All results below come from a machine-learned surrogate that estimates what the named method would give; none is a calculation or measurement. Some random noise has been added.

For an extra F atom between lattice sites held at the SeV cluster in diamond-cubic Ge (Fd$\bar{3}$m), the estimated HSE incremental binding energy (separate cluster and interstitial minus the combined complex, all neutral) is 1.47 eV.
Note on a cluster of two Bi and one In substituted next to a vacancy in α-Ge: total binding energy (neutral cluster relative to all its separate neutral parts, positive if bound) with estimated HSE is 4.40 eV.
In the case of a single O interstitial trapped by a complex of one vacancy and three N on adjoining lattice sites in diamond-cubic germanium, the interstitial trapping energy (energy before capture minus energy after, neutral charge states throughout) from estimated HSE is about 1.3 eV.
The estimated HSE value of the interstitial detachment energy (cost of moving the added interstitial far from the cluster, all species neutral) for the complex formed when a single Fe interstitial joins a dopant-vacancy complex of composition SiV in diamond-cubic germanium (Fd-3m) is 4.4 eV.
In the case of the Nb_i-Hf_i associate in zinc-blende Si0.5Ge0.5 (an ordered alloy), the binding energy for neutral pair from neutral constituents (energy cost of separating the pair) from estimated HSE is 1.23 eV.
The predicted interstitial detachment energy (cost of moving the added interstitial far from the cluster, all species neutral) for a vacancy decorated with four Ga on adjacent substitutional sites in diamond-cubic Ge (No. 227) with interstitial Li attached, using estimated HSE, is about 1.4 eV.
We consider a H–Cl defect pair (H_Ge–Clᵢ) in α-germanium, for which the estimated HSE E_bind for neutral pair from neutral constituents (positive means attraction) is about 2.2 eV.
The estimated HSE prediction for the E_b (> 0 is attractive) for neutral pair from neutral constituents of the Mo_i–H_Ge center in α-germanium is about 2.38 eV.
The estimated HSE functional places the trap binding energy (last interstitial only, all species neutral, positive if trapped) for a single Al interstitial attached to a complex of one vacancy and three P on adjoining lattice sites in germanium (Ge) at 5.19 eV.
Within the estimated HSE approximation, the binding energy of the complex for neutral pair from neutral constituents (energy cost of separating the pair) for phosphorus at a substitutional site adjacent to vanadium in an interstitial position in diamond cubic elemental silicon (Fd-3m) takes the value about 0.8 eV.
Here the binding energy Eb (neutral defects, positive means attraction) for Nb on Si's site next to Sb on Si's site in diamond cubic Si (Fd-3m) is given by estimated HSE as about 1.24 eV.
